Compound	Space group	Functional	Static dielectric constant ε_0
TiTbO3F	P21/c	ML-DFT-r2SCAN	20
VBa2O4Cl	Pbcm	ML-DFT-r2SCAN	11
Sc2CdO4	Fd-3m	ML-DFT-r2SCAN	15
Ga2BeBi2O7	P-421m	ML-DFT-r2SCAN	21
GaCdPTe	R3m	ML-r²SCANh	12
VMgLiO4	Pnma	ML-DFT-r2SCAN	10
NiGe2O5	C2/c	ML-r²SCAN, with HSE06's ε∞	10
Nb2Te3O11	P21212	ML-r²SCAN+U and HSE06	25
YNbTe3Pb3F24	P312	ML-DFT-r2SCAN	15
Ca2In2O5	Ima2	ML-DFT-r2SCAN	13
K2TeF6	P-3m1	ML-r²SCAN and HSE06	11
Cu3TmI6	P-31m	ML-r²SCAN and r²SCAN+rVV10	7